Estimates for ideal, clean interfaces

## body-centered cubic Mo (100) grown on hexagonal Hf5Ge3 (10-10)
ML-predicted r2SCAN+rVV10 results
work of separation W_sep: 4.9 J/m²

## rhombohedral Ge4As2Te7 (0001) grown on cubic CsBr (110)
ML-predicted r2SCAN+rVV10 results
work of separation W_sep: 0.2 J/m²

## P63/mmc Zr(10-11) on Cmcm ZrSi(001)
ML-predicted r2SCAN+rVV10 results
work of separation W_sep: 3.3 J/m²

## orthorhombic BiTi8O7 (010) grown on cubic BaNbO3 (100)
ML-predicted r2SCAN+rVV10 results
work of separation W_sep: 1.4 J/m²

## Pm-3m BaMoO3(100) on Pm-3m Ca3PN(100)
ML-predicted r2SCAN+rVV10 results
remark: this method failed a lab check: work of separation
work of separation W_sep: 2.5 J/m²

## tetragonal AgInSe2 (103) grown on cubic GeTe (110)
ML-predicted r2SCAN+rVV10 results
work of separation W_sep: 0.4 J/m²

## Al3Sc(111) on NiSi2(111) (fluorite structure)
ML-predicted r2SCAN+rVV10 results
remark: this method has passed no lab check, and failed one on pairs that react
work of separation W_sep: 2.2 J/m²

## cubic Bi2Sn2O7 (110) grown on cubic RbH (110)
ML-predicted r2SCAN+rVV10 results
work of separation W_sep: 1 J/m²